Estimated by a model fitted to DFT

Q: What does ML-estimated HSE06 give for a complex of a Be atom occupying an Al site and a Se_O substitution in α-Al2O3?
A: The binding energy of the pair in charge state +3 is 2.57 eV.

Task: estimate the ML-estimated r2SCAN result for migration of interstitial Ge in CaF2 (Fm-3m) (fluorite-type, charge +2).
Answer: activation energy for migration 1.77 eV

Q: What does ML-r2SCAN give for interstitial Mg atoms in charge state 0 in SiC (P63mc) (4H)?
A: The energy barrier for diffusion (excluding formation) is 2.2 eV.

Task: estimate the surrogate HSE result for C on the Ti site complexed with vanadium at an interstitial site in rutile titanium(IV) oxide (P4₂/mnm, no. 136) (remark: shallow levels aren't counted).
Answer: transition level below conduction band (+1/0) 0.46 eV

Q: What does surrogate HSE06 give for Cl replacing a N atom paired with interstitial N in wurtzite AlN (P63mc) (remark: shallow levels aren't counted)?
A: The +1/-1 ionization level above the VBM is 4 eV.

Task: estimate the ML-HSE06 result for a complex of a scandium atom occupying an aluminum site and an extra, interstitial copper atom in zinc-blende AlAs (remark: shallow levels aren't counted).
Answer: ε(+1/-1) − E_V 1.91 eV

Task: estimate the surrogate HSE06 result for a nearest-neighbor pair of Zn substituting for Hf and Ti in place of one Hf atom in HfSiO4 (I41/amd) (remark: shallow levels aren't counted).
Answer: transition level above valence band (-2/-3) 4.52 eV

Q: What does estimated HSE06 give for a nearest-neighbor pair of titanium at a silicon site and sulfur in place of one nitrogen atom in beta-Si3N4 (P63/m) (remark: shallow levels aren't counted)?
A: The depth of the 0/-1 level below the CBM is 1.37 eV.